Predictions of a model fitted to DFT for real and hypothetical materials:

TaS₂ contact to ML WSe₂
functional: ML-r2SCAN+rVV10 with HSE06 band edges
remark: this method failed a lab check
n-type barrier height: 1.94 eV

NbC(100) contact to ML arsenene
functional: ML-r2SCAN+rVV10 with HSE06 band edges
remark: this method failed a lab check
n-type barrier height: 0.29 eV

Al(111) contact to ML WSSe (S side down)
functional: ML-r2SCAN+rVV10 with HSE06 band edges
remark: this method failed a lab check
n-type barrier height: 0.38 eV

monolayer GeSe on Au(110)
functional: ML-r2SCAN+rVV10 with HSE06 band edges
remark: this method failed a lab check
n-type barrier height: 0.95 eV

Hf(0001) contact to ML InSe
functional: ML-r2SCAN+rVV10 with HSE06 band edges
remark: this method failed a lab check
n-type barrier height: 0.98 eV

W(110) contact to ML PbI₂
functional: ML-r2SCAN+rVV10 with HSE06 band edges
remark: this method failed a lab check
n-type barrier height: 1.06 eV

monolayer Bi2Se3 on Zn(0001)
functional: ML-r2SCAN+rVV10 with HSE06 band edges
remark: this method failed a lab check
n-type barrier height: -0.78 eV

PdTe₂ contact to ML Bi₂Te₃
functional: ML-r2SCAN+rVV10 with HSE06 band edges
remark: this method failed a lab check
n-type barrier height: -0.37 eV